Estimated by a model fitted to DFT

zirconium tritelluride (10-1) (P21/m) grown on LaCuO3(11-20) (R-3c); ML-r2SCAN+rVV10; separation work 1.47 J/m²